Calculated results with some random noise added

Task: estimate the approximate HSE06 result for the first-neighbour pair formed by one B atom in place of a host C atom and the Be-on-Si substitution in 4H-SiC (remark: B_C–Be_Si(+3) can rearrange into a lower defect; B_C–Be_Si can rearrange into a lower defect).
Answer: complex binding energy for total charge +3 3.12 eV